an ML model of a dielectric-dependent hybrid + SOC predicts that the β-Al$_{0.75}$In$_{0.25}$GaO$_3$/β-(Al$_{0.375}$Ga$_{0.625}$)$_2$O$_3$ interface on a (001) β-Al$_{1.25}$Ga$_{0.75}$O$_3$ substrate (remark: this method failed a lab check) has a valence band offset E$_v$(β-Al$_{0.75}$In$_{0.25}$GaO$_3$) − E$_v$(β-Al$_{0.75}$Ga$_{1.25}$O$_3$) of 0.09 eV.
an ML model of a dielectric-dependent hybrid + SOC predicts that the SrHf$_{0.25}$Ti$_{0.75}$O$_3$/NaTaO$_3$ interface on a (001) NaTaO$_3$ substrate (remark: this method failed a lab check) has a valence band offset E$_v$(SrHf$_{0.25}$Ti$_{0.75}$O$_3$) − E$_v$(NaTaO$_3$) of 0.44 eV.
an ML model of a dielectric-dependent hybrid + SOC predicts that YInO3/KTa0.75Nb0.25O3 on K0.5Na0.5TaO3(001) (remark: this method failed a lab check) has a valence band offset E$_v$(YInO$_3$) − E$_v$(KTa$_{0.75}$Nb$_{0.25}$O$_3$) of 0.22 eV.
an ML model of a dielectric-dependent hybrid + SOC predicts that the La$_{0.5}$Bi$_{0.5}$InO$_3$/KNbO$_3$ interface on a (001) SrSnO$_3$ substrate (remark: this method failed a lab check) has a valence band offset E$_v$(La$_{0.5}$Bi$_{0.5}$InO$_3$) − E$_v$(KNbO$_3$) of 0.53 eV.
an ML model of a dielectric-dependent hybrid + SOC gives the β-Al$_{0.75}$In$_{0.5}$Ga$_{0.75}$O$_3$/β-AlGaO$_3$ interface on a (001) β-Al$_{0.75}$Ga$_{1.25}$O$_3$ substrate (remark: this method failed a lab check) a valence band offset E$_v$(β-Al$_{0.75}$In$_{0.5}$Ga$_{0.75}$O$_3$) − E$_v$(β-AlGaO$_3$) of 0.34 eV.
an ML model of a dielectric-dependent hybrid + SOC predicts that the NaNbO$_3$/PbZrO$_3$ interface on a (001) BaHf$_{0.5}$Sn$_{0.5}$O$_3$ substrate (remark: this method failed a lab check) has a valence band offset E$_v$(NaNbO$_3$) − E$_v$(PbZrO$_3$) of -0.44 eV.
an ML model of a dielectric-dependent hybrid + SOC predicts that KNb0.25Sb0.75O3/K0.5Ag0.5TaO3 on Ba0.5Sr0.5TiO3(001) (remark: this method failed a lab check) has a valence band offset E$_v$(KNb$_{0.25}$Sb$_{0.75}$O$_3$) − E$_v$(K$_{0.5}$Ag$_{0.5}$TaO$_3$) of -0.67 eV.
an ML model of a dielectric-dependent hybrid + SOC predicts that SrGeO3/LaAlO3 on LaAlO3(001) (remark: this method failed a lab check) has a valence band offset E$_v$(SrGeO$_3$) − E$_v$(LaAlO$_3$) of -0.06 eV.
an ML model of a dielectric-dependent hybrid + SOC gives the β-AlGaO$_3$/β-(Al$_{0.75}$Ga$_{0.25}$)$_2$O$_3$ interface on a (010) β-Al$_{0.5}$Ga$_{1.5}$O$_3$ substrate (remark: this method failed a lab check) a valence band offset E$_v$(β-AlGaO$_3$) − E$_v$(β-Al$_{1.5}$Ga$_{0.5}$O$_3$) of 0.13 eV.
an ML model of a dielectric-dependent hybrid + SOC gives K0.5Ag0.5NbO3/SrHf0.5Sn0.5O3 on La0.5Bi0.5GaO3(001) (remark: this method failed a lab check) a valence band offset E$_v$(K$_{0.5}$Ag$_{0.5}$NbO$_3$) − E$_v$(SrHf$_{0.5}$Sn$_{0.5}$O$_3$) of 1.14 eV.
an ML model of a dielectric-dependent hybrid + SOC gives the PbTiO$_3$/LaAlO$_3$ interface on a (001) K$_{0.5}$Ag$_{0.5}$Ta$_{0.75}$Sb$_{0.25}$O$_3$ substrate (remark: this method failed a lab check) a valence band offset E$_v$(PbTiO$_3$) − E$_v$(LaAlO$_3$) of 1.06 eV.
an ML model of a dielectric-dependent hybrid + SOC predicts that the YScO$_3$/Ca$_{0.5}$Pb$_{0.5}$ZrO$_3$ interface on a (001) Sr$_{0.5}$Pb$_{0.5}$HfO$_3$ substrate (remark: this method failed a lab check) has a valence band offset E$_v$(YScO$_3$) − E$_v$(Ca$_{0.5}$Pb$_{0.5}$ZrO$_3$) of -0.87 eV.
an ML model of a dielectric-dependent hybrid + SOC gives the CaSn$_{0.5}$Ti$_{0.5}$O$_3$/NaSbO$_3$ interface on a (001) KTaO$_3$ substrate (remark: this method failed a lab check) a valence band offset E$_v$(CaSn$_{0.5}$Ti$_{0.5}$O$_3$) − E$_v$(NaSbO$_3$) of 0.25 eV.
an ML model of a dielectric-dependent hybrid + SOC gives the BaTiO$_3$/KTa$_{0.5}$Nb$_{0.5}$O$_3$ interface on a (001) Ca$_{0.5}$Pb$_{0.5}$SnO$_3$ substrate (remark: this method failed a lab check) a valence band offset E$_v$(BaTiO$_3$) − E$_v$(KTa$_{0.5}$Nb$_{0.5}$O$_3$) of 0.21 eV.
an ML model of a dielectric-dependent hybrid + SOC gives the SrTi$_{0.25}$Ge$_{0.75}$O$_3$/LaAl$_{0.25}$Ga$_{0.75}$O$_3$ interface on a (001) Sr$_{0.5}$Pb$_{0.5}$TiO$_3$ substrate (remark: this method failed a lab check) a valence band offset E$_v$(SrTi$_{0.25}$Ge$_{0.75}$O$_3$) − E$_v$(LaAl$_{0.25}$Ga$_{0.75}$O$_3$) of 0.13 eV.
an ML model of a dielectric-dependent hybrid + SOC gives the β-AlGaO$_3$/β-Ga$_2$O$_3$ interface on a (001) β-Al$_{0.5}$Ga$_{1.5}$O$_3$ substrate (remark: this method failed a lab check) a valence band offset E$_v$(β-AlGaO$_3$) − E$_v$(β-Ga$_2$O$_3$) of -0.11 eV.
an ML model of a dielectric-dependent hybrid + SOC gives SrSnO3/Ba0.5Ca0.5HfO3 on KTaO3(001) (remark: this method failed a lab check) a valence band offset E$_v$(SrSnO$_3$) − E$_v$(Ba$_{0.5}$Ca$_{0.5}$HfO$_3$) of -0.29 eV.
an ML model of a dielectric-dependent hybrid + SOC predicts that the β-(Al$_{0.125}$Ga$_{0.875}$)$_2$O$_3$/β-Al$_{0.75}$In$_{0.5}$Ga$_{0.75}$O$_3$ interface on a ($\bar{2}$01) β-Al$_{1.25}$In$_{0.25}$Ga$_{0.5}$O$_3$ substrate (remark: this method failed a lab check) has a valence band offset E$_v$(β-Al$_{0.25}$Ga$_{1.75}$O$_3$) − E$_v$(β-Al$_{0.75}$In$_{0.5}$Ga$_{0.75}$O$_3$) of -0.37 eV.
an ML model of a dielectric-dependent hybrid + SOC gives the NaTa$_{0.25}$Nb$_{0.75}$O$_3$/BaTiO$_3$ interface on a (001) LaAl$_{0.25}$Sc$_{0.75}$O$_3$ substrate (remark: this method failed a lab check) a valence band offset E$_v$(NaTa$_{0.25}$Nb$_{0.75}$O$_3$) − E$_v$(BaTiO$_3$) of -0.20 eV.
an ML model of a dielectric-dependent hybrid + SOC gives the β-(Al$_{0.375}$Ga$_{0.625}$)$_2$O$_3$/β-(In$_{0.125}$Ga$_{0.875}$)$_2$O$_3$ interface on a (001) β-Al$_{0.75}$Ga$_{1.25}$O$_3$ substrate (remark: this method failed a lab check) a valence band offset E$_v$(β-Al$_{0.75}$Ga$_{1.25}$O$_3$) − E$_v$(β-In$_{0.25}$Ga$_{1.75}$O$_3$) of -0.12 eV.
an ML model of a dielectric-dependent hybrid + SOC gives the β-AlIn$_{0.25}$Ga$_{0.75}$O$_3$/β-Al$_{1.25}$In$_{0.25}$Ga$_{0.5}$O$_3$ interface on a ($\bar{2}$01) β-Al$_{1.5}$Ga$_{0.5}$O$_3$ substrate (remark: this method failed a lab check) a valence band offset E$_v$(β-AlIn$_{0.25}$Ga$_{0.75}$O$_3$) − E$_v$(β-Al$_{1.25}$In$_{0.25}$Ga$_{0.5}$O$_3$) of 0.07 eV.
an ML model of a dielectric-dependent hybrid + SOC predicts that β-Al1.25Ga0.75O3/β-Al0.5In0.5GaO3 on β-Al0.25Ga1.75O3(001) (remark: this method failed a lab check) has a valence band offset E$_v$(β-Al$_{1.25}$Ga$_{0.75}$O$_3$) − E$_v$(β-Al$_{0.5}$In$_{0.5}$GaO$_3$) of -0.46 eV.
an ML model of a dielectric-dependent hybrid + SOC gives the NaNbO$_3$/BiGaO$_3$ interface on a (001) SrTiO$_3$ substrate (remark: this method failed a lab check) a valence band offset E$_v$(NaNbO$_3$) − E$_v$(BiGaO$_3$) of -1.01 eV.
an ML model of a dielectric-dependent hybrid + SOC gives the YAl$_{0.5}$Sc$_{0.5}$O$_3$/Ba$_{0.5}$Ca$_{0.5}$TiO$_3$ interface on a (001) SrTiO$_3$ substrate (remark: this method failed a lab check) a valence band offset E$_v$(YAl$_{0.5}$Sc$_{0.5}$O$_3$) − E$_v$(Ba$_{0.5}$Ca$_{0.5}$TiO$_3$) of -0.31 eV.